Compound & Symmetry & Case & Functional & Remark & Result \\
\hline
Al & Fm3̄m & single phosphorus impurity atom & ML-r²SCAN & - & enthalpy of solution from the pure element 0.69 eV \\
Al₂O₃ covered by Ru₃Rh & - & - & ML-r²SCAN & a learned potential made the glass & work of separation W_sep without relaxation 1.54 J m⁻² \\
Mg₅PdAl & P4/mmm & - & ML-PBEsol & - & shear modulus μ 28.0 GPa \\
AgPO₃NH₃ & P6₃ & H vacancy (V_H) & ML-r²SCAN with HSE06 band edges & further charges may be stable & (+/0) defect level above the top of the valence band 0.66 eV \\
VFeSb(110) [F4̄3m] on a LaAlO₃(011̄2) [R3̄c] substrate & - & - & ML-r²SCAN+rVV10 with HSE06 band edges & - & barrier height for holes going from VFeSb to LaAlO₃ 2.44 eV \\
Hf3As2Se9 & P31m & - & ML-r²SCAN+rVV10 & - & mean κ_lat at 300 K with no phonon–isotope scattering (r2SCAN phonon BTE) 2.33 W/(m·K) \\
amorphous Si₂₁Sb₂₃Te₃₈Se₁₈ (at.%) & - & - & an ML model of a learned potential & - & mass density 4.63 g cm⁻³ \\
PbV₂O₇ (100) surface & Pa3̄ & - & an ML model of the study of adsorption in HSE06 (starting from r²SCAN's structures) & - & E_ads(S) from HSE06 1.09 eV \\
LaP₃O₆ & P4₃32 & - & ML-HSE06 & - & predicted E_gap 4.90 eV \\
Ca₈Pd & P6̄2m & - & ML-r²SCAN & - & predicted E_gap 0.00 eV \\
La₃ZrFe₃P₆Ru₂ & I4̄m2 & - & ML-r²SCAN & - & r2SCAN plasma frequency 1.97 eV \\
SrCuSbSe₃ & P2₁/m & - & ML-HSE06 & - & high-frequency dielectric constant ε_∞ 9.1 \\
junction between PbSnₓTi₁₋ₓO₃ (x = 0.5) and KTaO₃ on Ba₀.₅Sr₀.₅Zr₀.₂₅Ti₀.₇₅O₃(001) & - & - & an ML model of a dielectric-dependent hybrid + spin-orbit coupling & this method failed a lab check & barrier height for holes going from PbSn₀.₅Ti₀.₅O₃ to KTaO₃ 0.83 eV \\
amorphous (HfO₂)₀.₉₄₂(Al₂O₃)₀.₀₅₈ & - & - & ML-r²SCAN with HSE06's shift & a learned potential made the glass; this method failed a lab check & predicted E_Tauc 5.52 eV \\
TiCrMn2 & P4/mmm & Mn and Cr on each other's sites, charge: 0 & ML-r²SCAN & - & formation energy of a close antisite pair -0.02 eV \\
Mn₅Ga₂Si & Cmcm & Mn_Si + Si_Mn antisite pair, charge: 0 & ML-r²SCAN & - & formation energy of a close antisite pair 1.19 eV \\
Pr3Ni10Ge2B6C3 & I4/mmm & (103) surface & ML-RPBE & - & S adsorption energy (RPBE) -2.01 eV \\
AgZn₂AlO₄ & Pmn2₁ & temp. 300 K & ML-r²SCAN & - & κ_L (isotopically pure) 3.6 W/(m·K) \\
La₅Si₂Bi₂ & Cmce & - & ML-r²SCAN+rVV10 & - & predicted E_gap 0.00 eV \\
Mg₂Si₃HgSb₂P₄ (100) surface & I4̄ & - & ML-r²SCAN & - & E_surf 0.77 J m⁻² \\
CoSnTe & Pbca & (001) surface & ML-RPBE & - & H adsorption energy (RPBE) -0.18 eV \\
La₄Hf₃O₁₂ & P1̄ & - & ML-r²SCAN & without LO-TO splitting & maximum zone-center phonon frequency (no LO-TO splitting) 691 1/cm \\
Ti₂YN (0001) surface & P6₃/mmc & - & ML-RPBE & - & H adsorption energy (RPBE) -1.24 eV \\
Eu₂Sc₈CuAs₂Se₉ & Pmmn & - & ML-HSE06 & - & predicted E_gap 0.00 eV \\
CdSe(100) [F4̄3m] on a ZnO(101̄0) [P6₃mc] substrate & - & - & ML-r²SCAN+rVV10 with HSE06 band edges & - & barrier height for holes going from CdSe to ZnO 1.03 eV \\
monolayer PtS₂ supported on NiSi₂(111) & - & - & ML-r²SCAN+rVV10 & - & ideal work of separation (unrelaxed) 0.73 J m⁻² \\
Sr₂BP₂F & Pnma & B-on-P antisite (B_P) & ML-r²SCAN with HSE06 band edges & further charges may be stable & (+/0) defect level above the top of the valence band 0.29 eV \\
Ta₃NbO₆F₆ & Pm & - & ML-r²SCAN & - & plasma frequency 2.06 eV \\
MgWO₄ & C2/c & - & ML-r²SCAN & without LO-TO splitting & maximum zone-center phonon frequency (no LO-TO splitting) 932 1/cm \\
YSb/Ga₂AsP(110) interface & - & - & ML-r²SCAN with HSE06 band edges & this method failed a lab check & barrier height Φ_Bn 1.09 eV \\
NaRhI₃ & P2₁/m & - & ML-r²SCAN+rVV10 & - & effective mass of electrons 1.76 m₀ \\